Machine-learning estimates for known or invented materials (not first-principles results).

With ML-r2SCAN meta-GGA, we obtain for MgScMn11Pd22 [P4mm] a shear modulus of 58 GPa.
Calculations on Mg4Se3SO16 [R3m] with ML-r²SCAN+U+rVV10 yield a shear modulus of 38.3 GPa.
With ML-r2SCAN meta-GGA, we obtain for a film of BaCr on a-SiO2 (remark: a learned potential made the glass; this method failed a lab check) an effective work function of 2.86 eV.
With ML-r2SCAN meta-GGA, we obtain for a Bi2GeO4(001) slab [P4/ncc] (from the bulk band edges) an ionization potential of 4.44 eV.
Calculations on ZnO/MgxZn1−xO (x = 0.0625) on GaN(10−10) with ML-HSE06+SOC (remark: this method failed a lab check) yield a hole barrier from the first layer into the second of 0.04 eV.
With ML-r²SCAN with hybrid band edges, we obtain for the a-NbScSe4/GaN insulator-semiconductor interface (remark: a learned potential made the glass; this method failed a lab check) an electron barrier of 0.76 eV.
Calculations on a film of largely disordered Hf3Pd on a-ZrO2, with 2 O/nm² at the interface with ML-r2SCAN meta-GGA (remark: a learned potential made the glass) yield a unrelaxed work of separation of 4.55 J/m².
Calculations on ErSi on top of H-terminated diamond(001) with ML-r²SCAN with HSE06 band edges (remark: this method failed a lab check; 4f levels left out) yield an electron barrier of 3.90 eV.